formula; space group; theory; absorptive part of the interband relative permittivity at 0.5 eV
Ni6RhGa; C2/m; ML-r2SCAN meta-GGA; 108
Zn₂Ti₇ScO₁₃; Pca2₁; ML-r2SCAN meta-GGA; 11
InIrPd₂; Pmmn; ML-r2SCAN meta-GGA; 87
Au₄AgCuSr₃; R3̄m; ML-r2SCAN meta-GGA; 55
TaMg₂Si₄; I4/mmm; ML-r2SCAN meta-GGA; 31
Ag5Hg6Cu; Immm; ML-r2SCAN meta-GGA; 49
Zr₂NiLa; Pmm2; ML-r2SCAN meta-GGA; 85
GaAu₂Ag₆; C2/m; ML-r2SCAN meta-GGA; 97
Al₂CuGa₄Ni; P4/mmm; ML-r2SCAN meta-GGA; 64
InMo₃O; Cmcm; ML-r2SCAN meta-GGA; 49
CuPtSc₂N; P4/mmm; ML-r2SCAN meta-GGA; 38
Sr2MgAgAs2; Pmc21; ML-r2SCAN meta-GGA; 5